Machine-learning estimates, not calculations

TiRe(100) (Pm-3m)/Ta2AlC(0001) (P63/mmc) by estimated r2SCAN+rVV10 => work of separation per unit area 6 J m-2
PdS(110) (P42/m)/Ca3SiO(100) (Pnma) by estimated r2SCAN+rVV10 => work of separation per unit area 2.1 J m-2
AlAs(100) (F-43m)/Cu3VSe4(100) (P-43m) by estimated r2SCAN+rVV10 => work of separation per unit area 1.2 J m-2
Ta2Si(211) (I4/mcm)/NiGe(101) (Pnma) by estimated r2SCAN+rVV10 => work of separation per unit area 3.8 J m-2
PrB6(111) (Pm-3m)/In(101) (I4/mmm) by estimated r2SCAN+rVV10 => work of separation per unit area 1.1 J m-2
CoGa(111) (Pm-3m)/NbSe3(10-1) (P21/m) by estimated r2SCAN+rVV10 => work of separation per unit area 1.6 J m-2
YCu5(0001) (P6/mmm)/Ti2AlN(0001) (P63/mmc) by estimated r2SCAN+rVV10 => work of separation per unit area 4.4 J m-2
Pnnm CuSe2(010) on I4/mmm TiAl3(001) by estimated r2SCAN+rVV10 => work of separation per unit area 2.9 J m-2
NbAu2(10-10) (P6/mmm)/Ta2N(11-2-1) (P-31m) by estimated r2SCAN+rVV10 => work of separation per unit area 4.7 J m-2
I4/mcm BaTe2(112) on R-3m MgCN2(01-12) by estimated r2SCAN+rVV10 => work of separation per unit area 0.5 J m-2
Pm-3n Mo3Ga(111) on P4/nmm ZrSiSe(001) by estimated r2SCAN+rVV10 => work of separation per unit area 1.7 J m-2
Cr(110) on a ZrN(001) substrate by estimated r2SCAN+rVV10 (remark: this method has passed no lab check, and failed one on pairs that react) => interface separation energy 2.6 J m-2
Fm-3m CaSe(100) on R-3m TlBiS2(10-14) by estimated r2SCAN+rVV10 => work of separation per unit area 1 J m-2
WC(10-10) (P-6m2)/BaTiO3(010) (Amm2) by estimated r2SCAN+rVV10 (remark: this method failed a lab check: work of separation) => work of separation per unit area 1.3 J m-2
Al(110) (Fm-3m)/GaSe(0001) (P63/mmc) by estimated r2SCAN+rVV10 (remark: this method failed a lab check: work of separation) => work of separation per unit area 0.3 J m-2
ZrB2(10-11) (P6/mmm)/Ti3AlC(100) (Pm-3m) by estimated r2SCAN+rVV10 => work of separation per unit area 4 J m-2
ZrOS(110) (P213)/LiF(100) (Fm-3m) by estimated r2SCAN+rVV10 => work of separation per unit area 0.6 J m-2
ThGe(100) (Fm-3m)/ScS(100) (Fm-3m) by estimated r2SCAN+rVV10 => work of separation per unit area 1 J m-2
CuSe2(101) (Pnnm)/WN(10-10) (P-6m2) by estimated r2SCAN+rVV10 => work of separation per unit area 0.6 J m-2
Pnma Cr3C(010) on P63/mmc Mo2GaC(0001) by estimated r2SCAN+rVV10 => work of separation per unit area 6.2 J m-2
VRh3(110) (Pm-3m)/ThIr5(0001) (P6/mmm) by estimated r2SCAN+rVV10 => work of separation per unit area 5.3 J m-2
PaAs(100) (Fm-3m)/Pd(110) (Fm-3m) by estimated r2SCAN+rVV10 => work of separation per unit area 4.1 J m-2
MoO2(10-1) (P21/c)/Dy(10-10) (P63/mmc) by estimated r2SCAN+rVV10 => work of separation per unit area 3.8 J m-2
YMg(110) (Pm-3m)/AlP(110) (F-43m) by estimated r2SCAN+rVV10 (remark: this method failed a lab check: work of separation) => work of separation per unit area 2.2 J m-2